Q: What does ML-HSE06+SOC give for In0.375Al0.625N/In0.25Al0.5Ga0.25N on Al0.1875Ga0.8125N(0001) (remark: this method failed a lab check)?
A: The electron barrier from the first layer into the second is 0.3 eV.

Q: What does ML-HSE06+SOC give for the CdS0.3125Se0.6875/Al0.875Ga0.125As interface grown on InP(001) (remark: this method failed a lab check)?
A: The electron barrier from the first layer into the second is 0.8 eV.

Task: estimate the ML-HSE06+SOC result for the In0.75Al0.25P/In0.625Al0.1875Ga0.1875As0.1875P0.8125 interface grown on AlAs0.6875P0.3125(110) (remark: this method failed a lab check).
Answer: electron barrier from the first layer into the second 0.0 eV

Q: What does ML-HSE06+SOC give for the Zn0.75Mg0.25Se/AlAs0.3125P0.6875 interface grown on InP(001) (remark: this method failed a lab check)?
A: The electron barrier from the first layer into the second is -0.2 eV.

Q: What does ML-HSE06+SOC give for the Si0.53125Ge0.46875/In0.5Al0.375Ga0.125As interface grown on Ge0.9Sn0.1(001) (remark: this method failed a lab check)?
A: The electron barrier from the first layer into the second is 0.3 eV.

Task: estimate the ML-HSE06+SOC result for the indium arsenide/In0.0625Al0.375Ga0.5625As interface grown on GaSb(001) (remark: this method failed a lab check).
Answer: electron barrier from the first layer into the second 0.5 eV

Q: What does ML-HSE06+SOC give for the Si0.75Ge0.25/Si0.875Ge0.03125Sn0.09375 interface grown on Si0.75Ge0.25(001) (remark: this method failed a lab check)?
A: The electron barrier from the first layer into the second is -0.1 eV.

Task: estimate the ML-HSE06+SOC result for ZnSe0.3125Te0.6875/In0.4375Al0.5Ga0.0625As on InP(001) (remark: this method failed a lab check).
Answer: electron barrier from the first layer into the second -0.5 eV

Task: estimate the ML-HSE06+SOC result for the In0.625Ga0.375As0.25P0.75/GaAs0.25Sb0.75 interface grown on In0.05Ga0.95As(001) (remark: this method failed a lab check).
Answer: electron barrier from the first layer into the second 0.3 eV

Q: What does ML-HSE06+SOC give for the In0.375Ga0.625As/gallium arsenide interface grown on GaAs0.5Sb0.5(001) (remark: this method failed a lab check)?
A: The electron barrier from the first layer into the second is 0.2 eV.

Q: What does ML-HSE06+SOC give for the In0.5Al0.0625Ga0.4375P/GaAs0.8125Sb0.1875 interface grown on GaAs(001) (remark: this method failed a lab check)?
A: The electron barrier from the first layer into the second is -0.2 eV.

Q: What does ML-HSE06+SOC give for the Zn0.5625Mg0.4375S0.6875Se0.3125/Si0.46875Ge0.53125 interface grown on Ge(110) (remark: this method failed a lab check)?
A: The electron barrier from the first layer into the second is -0.2 eV.

Q: What does ML-HSE06+SOC give for the gallium arsenide/Al0.75Ga0.25As interface grown on In0.875Ga0.125P(001) (remark: this method failed a lab check)?
A: The electron barrier from the first layer into the second is 0.4 eV.

Task: estimate the ML-HSE06+SOC result for the In0.25Ga0.75N/Al0.3125Ga0.6875N interface grown on AlN(0001) (remark: this method failed a lab check).
Answer: electron barrier from the first layer into the second 1.1 eV

Task: estimate the ML-HSE06+SOC result for the AlAs0.0625Sb0.9375/germanium interface grown on ZnTe(001) (remark: this method failed a lab check).
Answer: electron barrier from the first layer into the second -1.0 eV

Task: estimate the ML-HSE06+SOC result for the ZnSe0.6875Te0.3125/In0.75Al0.25As0.75P0.25 interface grown on InAs(001) (remark: this method failed a lab check).
Answer: electron barrier from the first layer into the second -0.4 eV

Q: What does ML-HSE06+SOC give for In0.125Ga0.875As0.9375P0.0625/In0.4375Al0.5625As on Al0.9375Ga0.0625As(001) (remark: this method failed a lab check)?
A: The electron barrier from the first layer into the second is 0.3 eV.

Task: estimate the ML-HSE06+SOC result for InAs/GaP0.625Sb0.375 on InP(110) (remark: this method failed a lab check).
Answer: electron barrier from the first layer into the second 0.6 eV

Task: estimate the ML-HSE06+SOC result for the In0.8125Ga0.1875As/In0.75Al0.25As0.125P0.875 interface grown on InP(110) (remark: this method failed a lab check).
Answer: electron barrier from the first layer into the second 0.6 eV

Task: estimate the ML-HSE06+SOC result for the Al0.9375Ga0.0625P/germanium interface grown on GaP(001) (remark: this method failed a lab check).
Answer: electron barrier from the first layer into the second 0.3 eV

Q: What does ML-HSE06+SOC give for the aluminum arsenide/AlAs0.9375P0.0625 interface grown on GaAs(001) (remark: this method failed a lab check)?
A: The electron barrier from the first layer into the second is 0.0 eV.

Task: estimate the ML-HSE06+SOC result for the GaAs0.6875P0.25Sb0.0625/Zn0.6875Mg0.3125Se interface grown on GaAs(110) (remark: this method failed a lab check).
Answer: electron barrier from the first layer into the second 0.1 eV

Q: What does ML-HSE06+SOC give for the In0.4375Ga0.5625P/magnesium telluride interface grown on In0.25Al0.75As(001) (remark: this method failed a lab check)?
A: The electron barrier from the first layer into the second is 0.6 eV.

Task: estimate the ML-HSE06+SOC result for the zinc oxide/In0.125Al0.875N interface grown on GaN(0001) (remark: this method failed a lab check).
Answer: electron barrier from the first layer into the second 1.0 eV

Task: estimate the ML-HSE06+SOC result for the AlAs0.3125P0.6875/Al0.4375Ga0.5625As interface grown on GaAs0.875P0.125(001) (remark: this method failed a lab check).
Answer: electron barrier from the first layer into the second 0.6 eV

Task: estimate the ML-HSE06+SOC result for the In0.3125Al0.6875P/GaAs0.375P0.625 interface grown on GaAs(110) (remark: this method failed a lab check).
Answer: electron barrier from the first layer into the second 0.1 eV

Q: What does ML-HSE06+SOC give for the Si0.5Ge0.5/Al0.4375Ga0.5625As interface grown on ZnS0.4Te0.6(110) (remark: this method failed a lab check)?
A: The electron barrier from the first layer into the second is 0.4 eV.

Task: estimate the ML-HSE06+SOC result for GaN/In0.1875Al0.625Ga0.1875N on Mg0.0625Zn0.9375O(0001) (remark: this method failed a lab check).
Answer: electron barrier from the first layer into the second 0.2 eV

Q: What does ML-HSE06+SOC give for the In0.625Ga0.375As/Si0.09375Ge0.90625 interface grown on GaAs(001) (remark: this method failed a lab check)?
A: The electron barrier from the first layer into the second is 0.4 eV.

Task: estimate the ML-HSE06+SOC result for the Al0.125Ga0.875As0.8125P0.1875/GaAs0.3125P0.6875 interface grown on GaAs(001) (remark: this method failed a lab check).
Answer: electron barrier from the first layer into the second 0.0 eV

Q: What does ML-HSE06+SOC give for Al0.5625Ga0.4375As0.1875Sb0.8125/In0.1875Al0.4375Ga0.375Sb on AlAs0.0625Sb0.9375(001) (remark: this method failed a lab check)?
A: The electron barrier from the first layer into the second is 0.0 eV.

Task: estimate the ML-HSE06+SOC result for the Al0.6875Ga0.3125Sb/indium phosphide interface grown on ZnTe(001) (remark: this method failed a lab check).
Answer: electron barrier from the first layer into the second -0.9 eV